Neural-network predictions

Q: What does ML-DFT (r2SCAN) give for CrSc$_{3}$B$_{9}$H$_{39}$ [Immm, no. 71] (temperature: 300)?
A: The mean κ$_{lat}$ at 300 K with no phonon–isotope scattering (r2SCAN phonon BTE) is 1.8 W m-1 K-1.

Task: estimate the ML model of a dielectric-dependent hybrid + SOC result for the β-(Al$_{0.375}$Ga$_{0.625}$)$_{2}$O$_{3}$/β-Al$_{0.75}$In$_{0.25}$GaO$_{3}$ heterojunction, (010) orientation, at the in-plane lattice constant of β-Ga$_{2}$O$_{3}$ (remark: this method failed a lab check).
Answer: ΔE$_{v}$ (β-Al$_{0.75}$Ga$_{1.25}$O$_{3}$ relative to β-Al$_{0.75}$In$_{0.25}$GaO$_{3}$) 0.0 eV

Q: What does ML-r²SCAN+rVV10 give for ScSeO$_{3}$I [Pnma, no. 62]?
A: The formation enthalpy is -1.9 eV/atom.

Q: What does ML-DFT (r2SCAN) give for Cu in dilute solid solution in Hf [P6$_{3}$/mmc, no. 194]?
A: The solution enthalpy referenced to the pure solute element is 0.7 eV.

Task: estimate the ML-r²SCAN+rVV10 result for ScBa$_{3}$O [Pm$\bar{3}$m, no. 221].
Answer: Drude plasma frequency 2.3 eV

Q: What does ML-r²SCAN+rVV10 give for Bi(0001) on MoO2(010) (tugarinovite structure) (remark: this method failed a lab check)?
A: The interface separation energy is 0.4 J/m^2.

Task: estimate the ML-r²SCAN+rVV10 result for non-crystalline Nb$_{0.68}$Sc$_{0.26}$B$_{0.06}$O$_{2.18}$ (remark: a learned potential made the glass).
Answer: energy of formation -3.1 eV/atom

Q: What does ML-r²SCAN+rVV10 give for single-layer PtTe$_{2}$ contacted by Ru(10$\bar{1}$0)?
A: The energy per unit area to separate the interface into unrelaxed slabs is 2.3 J/m^2.

Task: estimate the ML-RPBE result for the (112) surface of Fe4Al2C [I4/mmm].
Answer: N adsorption energy (RPBE) -0.8 eV

Q: What does ML-r²SCAN+rVV10 give for non-crystalline B$_{38}$C$_{62}$ (mass density 2.106 g cm⁻³) (remark: a learned potential made the glass)?
A: The elastic modulus is 238 GPa.

Q: What does ML-r²SCAN+rVV10 give for amorphous Ge17Te65Se18 (remark: a learned potential made the glass)?
A: The material density is 5.2 g/cm³.

Task: estimate the ML-DFT (r2SCAN) result for Ta$_{2}$YC$_{4}$ [Cmcm, no. 63].
Answer: formation enthalpy -0.4 eV/atom

Task: estimate the ML-r²SCAN+rVV10 result for Ac$_{3}$LaTe$_{6}$ [P2$_{1}$/m, no. 11].
Answer: m$_{h}$ 0.6 m_e

Q: What does ML-DD-RSH-CAM give for Se vacancy in Ag2CdGeSe4 [I-4] (remark: further charges may be stable)?
A: The E(+1/0) - E$_{VBM}$ is 0.6 eV.

Task: estimate the ML-hybrid DFT (HSE06) result for VY$_{4}$Te$_{2}$Sb [P4/nmm, no. 129].
Answer: predicted bandgap 0.0 eV

Q: What does ML-DFT (r2SCAN) give for LaNb [P2/m]?
A: The Drude plasma frequency is 3.4 eV.

Task: estimate the ML-DFT (r2SCAN) result for non-crystalline Mg$_{0.4}$Ta$_{0.3}$Al$_{0.26}$Ge$_{0.04}$O$_{1.62}$ (remark: a learned potential made the glass).
Answer: ΔE$_{f}$ -3.0 eV/atom

Q: What does ML-DFT (r2SCAN) give for BaPSb$_{3}$ [P2$_{1}$/c, no. 14] (temperature: 300)?
A: The mean κ$_{lat}$ at 300 K with no phonon–isotope scattering (r2SCAN phonon BTE) is 0.7 W m-1 K-1.

Q: What does ML-r²SCAN+rVV10 with HSE06 band edges give for a monoclinic NbAs$_{2}$(10$\bar{1}$)/cubic CdS(100) Schottky contact (remark: this method failed a lab check)?
A: The Φ$_{Bn}$ is 0.7 eV.

Task: estimate the ML-hybrid DFT (HSE06) result for MnAgAs$_{2}$O$_{7}$ [C2, no. 5].
Answer: electronic part of the relative permittivity (ε$_{el}$) 4.2

Q: What does ML-DFT (r2SCAN) give for Te$_{3}$Cu$_{2}$Ge$_{2}$ [R3m, no. 160]?
A: The resistivity ρ at 300 K is 71 micro-ohm cm.

Task: estimate the ML-r²SCAN+rVV10 with HSE06 band edges result for a tetragonal TaAs(001)/cubic HfO$_{2}$(110) Schottky contact, lattice match 2 (remark: this method failed a lab check).
Answer: Φ$_{Bn}$ 1.1 eV

Q: What does ML-DFT (r2SCAN) give for a-Al$_{31}$Si$_{24}$Sr$_{45}$ (remark: a learned potential made the glass)?
A: The material density is 3.1 g/cm³.

Q: What does ML-r²SCAN+rVV10 give for the (112) Ga$_{2}$AgSbTe$_{2}$ surface [I$\bar{4}$m2, no. 119] (from the bulk band edges)?
A: The VBM depth below vacuum is 4.8 eV.